Calculated results with some random noise added

alpha-Al2O3 (R-3c), N on O's site next to a vacancy of Al by approximate HSE (remark: N_O–v_Al(-4) may not be converged; N_O–v_Al can rearrange into a lower defect; v_Al can rearrange into a lower defect) => binding energy (positive if they attract) (N_O(-1) + v_Al(-3) → N_O–v_Al(-4)) -1.4 eV
hexagonal La2O3 (P-3m1), Ge_La-Si_La by approximate HSE (remark: some electrons of Ge_La–Si_La(-4) may be the host's own; Ge_La–Si_La(-4) may not be converged; the host may rearrange around Ge_La–Si_La(-4)) => binding energy (positive if they attract) (Ge_La(-3) + Si_La(-1) → Ge_La–Si_La(-4)) -1.05 eV
cubic In2O3, Mg_In-F_i by approximate HSE (remark: Mg_In–F_i can rearrange into a lower defect; F_i can rearrange into a lower defect) => binding energy (positive if they attract) (Mg_In(-1) + F_i(-1) → Mg_In–F_i(-2)) -0.5 eV
4H-SiC (P63mc), B on C's site next to Be on Si's site by approximate HSE (remark: B_C–Be_Si(+2) can rearrange into a lower defect; B_C–Be_Si(+2) has rearranged away from the named sites; B_C–Be_Si can rearrange into a lower defect) => binding energy (positive if they attract) (B_C(+1) + Be_Si(0) + h⁺ → B_C–Be_Si(+2)) 3.04 eV
HfO2 (Pca21), Al on Hf's site next to Sr on Hf's site by approximate HSE (remark: the host may rearrange around Al_Hf–Sr_Hf(0)) => binding energy (positive if they attract) (between neutral defects) 1.39 eV
Si, Ge_Si-C_i by approximate HSE => binding energy (positive if they attract) (Ge_Si(0) + C_i(+1) → Ge_Si–C_i(+1)) -0.28 eV
m-ZrO2, Cl_O-Nb_Zr by approximate HSE => binding energy (positive if they attract) (Cl_O(-1) + Nb_Zr(-1) → Cl_O–Nb_Zr(-2)) 0.25 eV
GaN, Al_Ga-H_i by approximate HSE => binding energy (positive if they attract) (Fermi level at the valence band's top) 0.01 eV
β-Ga2O3, Be_Ga-In_Ga by approximate HSE => binding energy (positive if they attract) (Fermi level at mid-gap) -0.25 eV
Ge, Bi_Ge-Bi_Ge by approximate HSE => binding energy (positive if they attract) (Bi_Ge(+1) + Bi_Ge(+1) + 2 e⁻ → Bi_Ge–Bi_Ge(0)) 0.13 eV
InP, Cd_In-S_P by approximate HSE => binding energy (positive if they attract) (Fermi level at mid-gap) 0.49 eV
α-quartz SiO2 (P3221), Hf on Si's site next to N on O's site by approximate HSE (remark: the host may rearrange around Hf_Si–N_O(+4); Hf_Si–N_O(+4) may not be converged) => binding energy (positive if they attract) (Hf_Si(0) + N_O(+1) + 3 h⁺ → Hf_Si–N_O(+4)) 2.04 eV
C-type Y2O3, Hf_Y-V_Y by approximate HSE (remark: the host may rearrange around Hf_Y–v_Y(+1)) => binding energy (positive if they attract) (Hf_Y(+1) + v_Y(0) → Hf_Y–v_Y(+1)) 0.6 eV
MgO, B_Mg-B_Mg by approximate HSE => binding energy (positive if they attract) (B_Mg(+1) + B_Mg(+1) → B_Mg–B_Mg(+2)) 0.63 eV
2H-WSe2, N_Se-P_Se by approximate HSE => binding energy (positive if they attract) (Fermi level at the valence band's top) 0.29 eV
HfSiO4 (I41/amd), V_O-H_i by approximate HSE => binding energy (positive if they attract) (v_O(-2) + H_i(-1) → v_O–H_i(-3)) 0.52 eV
rutile GeO2, Al_Ge-H_i by approximate HSE => binding energy (positive if they attract) (between neutral defects) 4.12 eV
InGaZnO4 (P2/m), vacancy of In next to a vacancy of O, an ordered alloy by approximate HSE => binding energy (positive if they attract) (v_In(-2) + v_O(+2) → v_In–v_O(0)) 2.27 eV
2H-WS2, Cl_S-H_i by approximate HSE => binding energy (positive if they attract) (Cl_S(0) + H_i(0) → Cl_S–H_i(0)) 0.91 eV
wurtzite AlN (P63mc), Be on Al's site next to Hf on Al's site by approximate HSE => binding energy (positive if they attract) (between neutral defects) 4.78 eV